* Co2Ni5In (P-43m): ML-r²SCAN Fermi-level density of states 0.88 per eV per atom
* SrNi (I4₁/amd, #141): ML-r²SCAN Fermi-level density of states 0.66 per eV per atom
* Ti6Ir5Ga (C2/m): ML-r²SCAN Fermi-level density of states 0.271 per eV per atom
* Hf2TiC4As4 (Pm): ML-r²SCAN E_coh (SOC) 5.91 eV/atom
* In₃V₂Se₃S₄ (P6₃, #173): ML-r2SCAN+rVV10 hole effective mass along c 3.4 m₀
* InAlP (In content 62.5%)/Ge heterojunction, coherently strained to (001)-oriented In₀.₅Ga₀.₅P: ML-HSE06 + SOC predicted band gap of Ge 0.69 eV
* AlSiNi₄Rh (P6mm, #183): ML-r²SCAN ωp,min 2.63 eV
* La₄Sc₅In₁₂Sn₁₅ (P4/mmm, #123): ML-r²SCAN cohesive energy 3.56 eV/atom
* Ga3PSe3 (Pmn21): ML-r2SCAN shifted to the HSE06 gap 589 nm absorption coefficient due to k-conserving transitions 0.5 per μm
* CaPdNi (Cmcm, #63): ML-r²SCAN density of states at the Fermi energy 0.569 per eV per atom
* Ca₂Pd₃CuSi₄ (P4̄m2, #115): ML-r²SCAN single-crystal elastic constant C66 29.1 GPa
* YCuGe₂ (Cmcm, #63): ML-GGA-PBEsol elastic modulus 101 GPa